compound & symmetry & case & method & result \\
\hline
orthorhombic perovskite GdCoO$_3$ & - & calculated at 300 K & ML-r2SCAN+U & κ$_L$ (isotopically pure) 10.2 W/(m K) \\
KAsO3 & C2/c & at 300 K & ML-r²SCAN & κ$_L$ (isotopically pure) 0.98 W/(m K) \\
Hf$_3$Zn$_3$TeO$_{11}$ & R$\bar{3}$, No. 148 & calculated at 300 K & ML-r²SCAN & κ$_L$ (isotopically pure) 2.37 W/(m K) \\
CuBe$_2$AlS$_4$ & P4/mbm, No. 127 & calculated at 300 K & ML-r2SCAN+rVV10 & κ$_L$ (isotopically pure) 13.5 W/(m K) \\
Y$_2$Ni$_2$O$_5$ & P2$_1$, No. 4 & calculated at 300 K & ML-r2SCAN+U & κ$_L$ (isotopically pure) 4.8 W/(m K) \\
Sr2Ga2O2Se3 & P-3m1 & at 300 K & ML-r2SCAN+rVV10 & κ$_L$ (isotopically pure) 5.9 W/(m K) \\
Si3Sn6H4S20 & C2/c & - & ML-r2SCAN+rVV10 & Tr(κ$_L$)/3 of the isotopically pure material at room temperature (BTE, r2SCAN functional) 1.14 W/(m K) \\
NaBaBr$_3$ & Cmcm, No. 63 & - & ML-r2SCAN+rVV10 & Tr(κ$_L$)/3 of the isotopically pure material at room temperature (BTE, r2SCAN functional) 0.67 W/(m K) \\
ordered Mg$_{0.25}$Hg$_{0.5}$Zn$_{0.25}$Se & I$\bar{4}$2m, No. 121 & calculated at 300 K & ML-r2SCAN+rVV10 & κ$_L$ (isotopically pure) 0.80 W/(m K) \\
Pb(OH)Cl & C2/m, No. 12 & - & ML-r²SCAN & Tr(κ$_L$)/3 of the isotopically pure material at room temperature (BTE, r2SCAN functional) 1.38 W/(m K) \\
TiPN$_3$ & P$\bar{1}$, No. 2 & temperature: 300 & ML-r²SCAN & Tr(κ$_L$)/3 of the isotopically pure material at room temperature (BTE, r2SCAN functional) 16.2 W/(m K) \\
Cu$_7$MnCr$_8$O$_{32}$ & P$\bar{1}$, No. 2 & calculated at 300 K & ML-r2SCAN+U & κ$_L$ (isotopically pure) 2.01 W/(m K) \\
Ba3Sr3La2In2P8 & R3m & at 300 kelvin & ML-r²SCAN & κ$_L$ (isotopically pure) 2.23 W/(m K) \\
BaSrY2Ag2S6 & Cmcm & at 300 K & ML-r2SCAN+rVV10 & κ$_L$ (isotopically pure) 1.59 W/(m K) \\
PbMn2S4 & I422 & temperature: 300 & ML-r2SCAN+rVV10 & Tr(κ$_L$)/3 of the isotopically pure material at room temperature (BTE, r2SCAN functional) 1.41 W/(m K) \\
SrCaYInSe$_4$ & P2/m, No. 10 & temperature: 300 & ML-r²SCAN & Tr(κ$_L$)/3 of the isotopically pure material at room temperature (BTE, r2SCAN functional) 1.78 W/(m K) \\